Surrogate-model predictions

formula & space group & system & theory & result \\
\hline
C & Fd-3m & O_C–V_C complex, q = +1, diamond-cubic & ML-r2SCAN & migration barrier 6.03 eV \\
HfO2 & Pca21 & 0 state of interstitially diffusing Au, polar orthorhombic & surrogate HSE06 & energy barrier for diffusion (excluding formation) 1.27 eV \\
SiC & P63mc & interstitial Hf, q = +2, 4H & ML-predicted HSE06 & migration energy 2.37 eV \\
wurtzite ZnO & - & interstitial Ru atoms [+3] & ML-predicted r2SCAN & rate-limiting migration barrier 1.31 eV \\
zinc-blende CdTe & - & Sb atom at an interstitial site, q = +1 & estimated HSE06 & activation energy for migration 0.58 eV \\
SnO2 & - & W atom at an interstitial site [+5], rutile & ML-predicted r2SCAN & rate-limiting migration barrier 1.44 eV \\
zinc-blende ZnSe & - & As atom at an interstitial site in the -1 charge state & ML-predicted r2SCAN & long-range migration barrier 0.72 eV \\
Al2O3 & - & diffusing Cr interstitials carrying total charge +2, corundum & ML-estimated r2SCAN & migration barrier 3.93 eV \\
SiO2 & - & interstitial Au with charge 0, α-quartz & ML-r2SCAN & energy barrier for diffusion (excluding formation) 0.3 eV \\
rutile GeO2 & - & interstitially diffusing S, q = -2 & estimated r2SCAN & migration barrier 0.62 eV \\
rhombohedral LaAlO3 & - & Br_int, q = -1 & ML-HSE06 & diffusion barrier 1.25 eV \\
Ge & Fd-3m & Sn hopping via vacancies, diamond-cubic, on Ge's site, paired with a vacancy of Ge, charge 0 & ML-r2SCAN & energy barrier for diffusion (excluding formation) 0.99 eV \\
Co & P63/mmc & vacancy-assisted Lu on Co sites (with V_Co), hcp & ML-r2SCAN & migration energy 1.33 eV \\
aluminum arsenide (AlAs) & F-43m & interstitial vanadium diffusion, zinc-blende, charge state +1 & ML-r²SCAN & migration barrier 1.11 eV \\
ZrSiO4 & I41/amd & interstitially diffusing Se in the +2 charge state, zircon-type & estimated HSE06 & energy barrier for diffusion (excluding formation) 1.06 eV \\
fluorite-type NiSi2 & - & S_Si bound to a nearest-neighbour Si vacancy & estimated r2SCAN & migration energy 1.47 eV \\
rhombohedral YOF & - & S(i), q = +2 & surrogate r2SCAN & migration barrier 1.54 eV \\
bulk 2H-WSe2 & P63/mmc & interstitial vanadium diffusion, 2+ charge state & estimated HSE06 & migration barrier 1.47 eV \\
GaP & F-43m & interstitial N diffusion, zinc-blende, charge 0 & ML-estimated r2SCAN & migration barrier 1.33 eV \\
Sc2O3 & - & Cl_O bound to a nearest-neighbour O vacancy, q = +1, bixbyite & ML-HSE06 & activation energy for migration 3.04 eV \\
Y2O3 & Ia-3 & interstitial B atom in the +3 charge state, bixbyite & estimated HSE06 & migration barrier 2.13 eV \\
TiN & - & Hf_Ti–V_Ti complex, rock-salt & ML-estimated r2SCAN & migration energy 4.52 eV \\
GaSb & F-43m & Hf migration by the vacancy mechanism, zinc-blende, on Ga's site, paired with a vacancy of Ga, charge +1 & ML-r2SCAN & migration energy 1.91 eV \\
BN & P63/mmc & diffusing Ru interstitials in charge state +2, hexagonal & ML-estimated HSE06 & energy barrier for diffusion (excluding formation) 0.82 eV \\